{"formula": "SrBi2Ta2O9(100)/monoclinic Ga2O3(100)", "xc": "ML-r²SCAN+rVV10", "dipole potential step across the interface [eV]": 0.64}
{"formula": "MgBr2(0001)/InGaO3(0001)", "xc": "ML-r²SCAN+rVV10", "dipole potential step across the interface [eV]": -0.12}
{"formula": "tetragonal PbTiO3(100)/TlAlF4(001)", "xc": "ML-r²SCAN+rVV10", "dipole potential step across the interface [eV]": 0.62}
{"formula": "cubic HfO2(111)/InN(10-10)", "xc": "ML-r²SCAN+rVV10", "dipole potential step across the interface [eV]": 0.13}
{"formula": "P21/c Bi2O3(10-1) on P21/c La2SiO5(100)", "xc": "ML-r²SCAN+rVV10", "dipole potential step across the interface [eV]": 0.67}
{"formula": "Bi4Se3(0001)/4H SiC(10-10)", "xc": "ML-r²SCAN+rVV10", "dipole potential step across the interface [eV]": -0.07}
{"formula": "HfS2(0001)/BeSe(111)A, coincidence cell 2", "xc": "ML-r²SCAN+rVV10", "dipole potential step across the interface [eV]": -0.21}
{"formula": "HgCdTe2(001) [zincblende (100)]/SmSF(001)", "xc": "ML-r²SCAN+rVV10", "dipole potential step across the interface [eV]": -0.23}